Surrogate-model predictions

According to surrogate HSE06, S_i migration in wurtzite AlN (+2 charge state) has a migration barrier of 1.66 eV. According to estimated r²SCAN, Fe_i migration in polar orthorhombic HfO2 (neutral) has a migration barrier of 1.55 eV. At the ML-HSE06 level, Ga_i migration in diamond-cubic Si (+3 charge state) shows a migration barrier of 1.2 eV. According to surrogate r²SCAN, Ca_i migration in zircon-type ZrSiO4 (+2 charge state) has a migration barrier of 0.25 eV. According to ML-estimated r²SCAN, Cu_i migration in rock-salt MgO (+2 charge state) has a migration barrier of 0.86 eV. According to ML-predicted r²SCAN, vacancy-assisted diffusion of substitutional silicon on oxygen sites in β-Ga2O3 (neutral) has a migration barrier of 3.07 eV. According to ML-predicted r²SCAN, Ge migration by the interstitial mechanism in BAs [F-43m] (zinc-blende, charge +4) has a migration barrier of 2.75 eV. At the estimated r²SCAN level, vacancy-assisted diffusion of substitutional antimony on cobalt sites in fluorite-type CoSi2 shows a migration barrier of 3.01 eV. According to ML-estimated HSE06, Sb_i migration in rhombohedral YOF (-1 charge state) has a migration barrier of 1.16 eV. At the estimated r²SCAN level, Nb_i migration in monoclinic ZrO2 (+2 charge state) shows a migration barrier of 2.55 eV. At the ML-HSE06 level, Mo_i migration in garnet Y3Al5O12 (neutral) shows a migration barrier of 1.1 eV. At the ML-predicted r²SCAN level, Mn_i migration in rutile GeO2 (+2 charge state) shows a migration barrier of 0.56 eV. At the surrogate r²SCAN level, Mo migration by the interstitial mechanism in ZnS [F-43m] (zinc-blende, charge +2) shows a migration barrier of 1.03 eV. At the ML-estimated r²SCAN level, Sb migration by the vacancy mechanism in TiO2 [P42/mnm] (rutile, on Ti's site, paired with a vacancy of Ti, charge -3) shows a migration barrier of 2.34 eV. At the ML-estimated r²SCAN level, Ga migration by the interstitial mechanism in LiTaO3 [R3c] (rhombohedral, charge +3) shows a migration barrier of 1.93 eV. According to surrogate r²SCAN, vacancy-assisted diffusion of substitutional arsenic on zinc sites in wurtzite ZnO (-1 charge state) has a migration barrier of 1.89 eV.